Estimated by a model fitted to DFT

At the ML-predicted r2SCAN+rVV10 level, F-43m TmNiSb(100) on Fm-3m KCl(100) shows a W_sep of 0.73 J m⁻².
At the ML-predicted r2SCAN+rVV10 level, Fm-3m Pd(110) on I4/mmm Ba2ZrO4(001) (remark: this method failed a lab check: work of separation) shows a W_sep of 1.21 J m⁻².
According to ML-predicted r2SCAN+rVV10, Mo₃Ge(111) [Pm-3n] on top of In(101) [I4/mmm] has a W_sep of 2.91 J m⁻².
At the ML-predicted r2SCAN+rVV10 level, Rh(100) [Fm-3m] on top of Ir₃Ge₇(100) [Im-3m] shows a W_sep of 4.18 J m⁻².
At the ML-predicted r2SCAN+rVV10 level, TaP(103) [I4₁md] on top of NiGe(101) [Pnma] shows a W_sep of 3.06 J m⁻².
According to ML-predicted r2SCAN+rVV10, TiC(100) [Fm-3m] on top of TiSe₂(0001) [P-3m1] has a W_sep of 0.68 J m⁻².
At the ML-predicted r2SCAN+rVV10 level, P6/mmm LaCu2(0001) on I-4 Ni3P(101) shows a W_sep of 3.14 J m⁻².
At the ML-predicted r2SCAN+rVV10 level, LaCuO₂(11-20) [R-3m] on top of ScPO₄(110) [I4₁/amd] shows a W_sep of 0.69 J m⁻².
According to ML-predicted r2SCAN+rVV10, NbGe₂(0001) [P6₂22] on top of CuAu₃(111) [Pm-3m] has a W_sep of 2.53 J m⁻².
According to ML-predicted r2SCAN+rVV10, Pnma PtGe(011) on P6/mmm SrPd5(10-10) has a W_sep of 3.09 J m⁻².
According to ML-predicted r2SCAN+rVV10, NbAs(103) [I4₁md] on top of Y₂O₃(110) [Ia-3] (remark: this method failed a lab check: work of separation) has a W_sep of 1.27 J m⁻².
At the ML-predicted r2SCAN+rVV10 level, Ni₃Sn₄(100) [C2/m] on top of Cu₃TaSe₄(100) [P-43m] (remark: this method failed a lab check: work of separation) shows a W_sep of 1.5 J m⁻².